# Output of a DFT surrogate for real and hypothetical materials (not calculations)

Task: estimate the ML-r2SCAN result for sulfur dissolved at low concentration in cubic W [#229].
Answer: enthalpy of dissolution of the solute from its elemental form 2.77 eV